Values estimated by a neural network:

Compound; Space group; Case; Method; Remark; Result
SrSe2; C2/c; N on Se's site, in the growth that favours it most; ML-r²SCAN+rVV10 with HSE06 band edges; further charges may be stable; formation energy with Fermi level in mid gap 4.09 eV
NbCu2AgTe4; P-42m, no. 111; H at an interstitial site (H(i)); an ML model of the study of a defect (r²SCAN, against HSE06's band edges); further charges may be stable; defect's formation energy in mid-gap, under the growth that favours it 1.90 eV
ZnP2O6 (zinc metaphosphate); C2/c, no. 15; Zn-site Ti (TiZn), in the growth regime where the defect forms most readily; ML-r²SCAN with HSE06 band edges; further charges may be stable; formation energy with Fermi level in mid gap 0.29 eV
Ga2AsSe4; P4/nnc, no. 126; Se vacancy (VSe), in the growth regime where the defect forms most readily; ML-r²SCAN with HSE06 band edges; further charges may be stable; formation energy with Fermi level in mid gap 1.80 eV
PbS2 (lead disulfide); P21/c, no. 14; Zn at an interstitial site (Zn(i)); an ML model of the study of a defect (r²SCAN+rVV10, against HSE06's band edges); further charges may be stable; defect's formation energy in mid-gap, under the growth that favours it 1.37 eV
GaAl2P3; Cc; V on Al's site; an ML model of the study of a defect (r²SCAN, against HSE06's band edges, with one trapped carrier's self-interaction removed); further charges may be stable; defect's formation energy in mid-gap, under the growth that favours it 1.52 eV
MgSc2Se4 (magnesium scandium selenide); P6122, no. 178; Se vacancy (VSe), in the growth regime where the defect forms most readily; ML-r²SCAN+rVV10 with HSE06 band edges; further charges may be stable; formation energy with Fermi level in mid gap 1.03 eV
BiAsSe3; P21/c, no. 14; native Bi interstitial (Bi(i)), in the growth regime where the defect forms most readily; ML-r²SCAN+rVV10 with HSE06 band edges; further charges may be stable; formation energy with Fermi level in mid gap 1.52 eV
As2S3; P-1; Pd on As's site; an ML model of the study of a defect (r²SCAN+rVV10, against HSE06's band edges); further charges may be stable; defect's formation energy in mid-gap, under the growth that favours it 1.47 eV
GaPO4 (gallium(III) phosphate); Cmcm, no. 63; O-site Cl (ClO), in the growth regime where the defect forms most readily; ML-r²SCAN with HSE06 band edges; further charges may be stable; formation energy with Fermi level in mid gap 2.04 eV
BaCa3F8; Pm-3m; interstitial F, in the growth that favours it most; ML-r²SCAN with HSE06 band edges; further charges may be stable; formation energy with Fermi level in mid gap -1.18 eV
ScInSe2; R-3m; F on Se's site; an ML model of the study of a defect (r²SCAN+rVV10, against HSE06's band edges); further charges may be stable; defect's formation energy in mid-gap, under the growth that favours it 1.49 eV
Zn4CaTe4Se; Imm2, no. 44; Ca-on-Zn antisite (CaZn), in the growth regime where the defect forms most readily; ML-r²SCAN+rVV10 with HSE06 band edges; further charges may be stable; formation energy with Fermi level in mid gap 0.78 eV
Ga3Al3Sc2Ca6RaO19; P-1, no. 2; Al vacancy (VAl), in the growth regime where the defect forms most readily; ML-r²SCAN with HSE06 band edges; further charges may be stable; formation energy with Fermi level in mid gap 1.74 eV
ordered Hg0.5Zn0.5S; P-4m2, no. 115; H at an interstitial site (H(i)), in the growth regime where the defect forms most readily; ML-r²SCAN with HSE06 band edges; further charges may be stable; formation energy with Fermi level in mid gap 0.95 eV
Cu2ZnGeSe2S2; Pmn21; N on Se's site, in the growth that favours it most; ML-r²SCAN with HSE06 band edges; further charges may be stable; formation energy with Fermi level in mid gap 2.43 eV